Estimates, from a fitted model

# ML-estimated atomic volume Ω [Å^3]; ML-estimated shear modulus [GPa]; ML-estimated modulus of compression [GPa]
Gd4Ge2Se3O7 16.1, 48, 106
BaMoSF 20, 35, 72
Na2Cu1.7Au0.3TeO6 12.5, 34, 72
POF 17.1, 7.2, 9.3
LiMnN3Ni3O (P2_1/c) 10.0, 62, 131
TiPC2H9Cl2O5 (P2_1/c) 11.1, 10, 16.6
chromium diarsenide (CrAs2) (Pnnm) 16.3, 80, 117
LuAg 22, 33, 82